## monoclinic HoO4Sb [C2/c]
ML-r2SCAN results
vibrational Helmholtz energy A_vib at 600 K: -43 meV/atom